Within ML-r2SCAN+rVV10, Ru(0001)/1L MoSi$_{2}$N$_{4}$ is found to have a W$_{ad}$ (unrelaxed) of 0.50 J/m^2.
HfN(100)/1L α-In$_{2}$Se$_{3}$ (tetrahedral In down) was studied in ML-r2SCAN+rVV10, where its W$_{ad}$ (unrelaxed) equals 2.12 J/m^2.
Within ML-r2SCAN+rVV10, monolayer GeS on Co(10-10) is found to have a W$_{ad}$ (unrelaxed) of 2.93 J/m^2.
Within ML-r2SCAN+rVV10, Re(10$\bar{1}$0)/1L GaTe is found to have a W$_{ad}$ (unrelaxed) of 1.98 J/m^2.
ZrTe$_{2}$/1L InSe was studied in ML-r2SCAN+rVV10, where its W$_{ad}$ (unrelaxed) equals 0.26 J/m^2.
PtTe$_{2}$/1L SnSe was studied in ML-r2SCAN+rVV10, where its W$_{ad}$ (unrelaxed) equals 0.39 J/m^2.
Au(111)/1L MoSSe (S side down) was studied in ML-r2SCAN+rVV10, where its W$_{ad}$ (unrelaxed) equals 0.64 J/m^2.
Pb(110)/1L MoSe$_{2}$ was studied in ML-r2SCAN+rVV10, where its W$_{ad}$ (unrelaxed) equals 0.43 J/m^2.